Estimates, from a fitted model

# ML-estimated mean atomic volume [Å³]; ML-estimated bulk modulus K [GPa]; ML-estimated formation enthalpy [eV/atom]; ML-estimated thermal conductivity [W/mK]
CsCu2H2V3N3O 12.38, 90, -0.81, 3.35
GeCl3Se8 28.3, 16, -0.29, 1.15
TiYbClO3 14.22, 100, -3.32, 3.23
La-Mg-Ni compound La4MgNi 30.4, 37, -0.21, 0.75
Gd3Sb4Pt7 (#12) 19.92, 140, -0.93, 11.0
CsTeH2NO3 15.96, 20, -1.01, 0.75
MnSH7TiBrO5 11.51, 36, -1.41, 1.49
Ba3Rh2Si3O12 14.12, 100, -2.76, 3.00
PbPH10F3O5 (#2) 9.93, 22, -1.30, 0.74
CuCa2H2Cl3O2 16.27, 33, -2.02, 1.35
NaGeHO3 12.19, 44, -1.81, 2.68
KZnP2C2Cl5O6 21.1, 12, -1.59, 1.36
scandium chloride (ScCl2) 23.3, 25, -2.21, 5.4
BaNaAsO4 15.14, 60, -2.40, 2.08
Gd-Fe-Mo compound GdFe10Mo2 13.40, 160, -0.02, 10.0
barium copper bismuth oxide (Ba10Cu5Bi10O29) (#5) 17.08, 65, -1.89, 1.38
Li8Dy7Cu10 19.08, 46, -0.14, 30.6
Sr3GeH12S2O17 10.39, 44, -1.75, 1.04
NiCS2O6 (#62) 12.88, 42, -1.22, 3.24
Si16Sn5Pd10 16.89, 120, -0.36, 22.2
Ho6Zr2Ni3Ge8 19.26, 100, -0.92, 6.3
barium zirconium titanium oxide (Ba4Zr3TiO12) 14.21, 150, -3.60, 3.73
Na2PBiWO8 13.67, 56, -2.19, 1.16
strontium nickel tin oxide (Sr2NiSnO6) 12.17, 150, -2.22, 3.43
AlMgAsO5 11.92, 100, -2.60, 4.51
P2BNi2BiSe10 22.6, 35, -0.27, 1.60
EuH3Ca 15.13, 39, -0.67, 4.35
Si2Ge3As6O25 12.88, 63, -1.80, 5.9
Ba-Ni compound Ba2Ni7 (#194) 16.90, 80, -0.06, 8.8
terbium tin oxide (Tb2SnO5) 14.16, 140, -3.20, 3.43
AsBr3O 28.3, 10, -0.61, 0.89
Ga-Mo compound Ga13Mo5 15.60, 140, -0.18, 3.75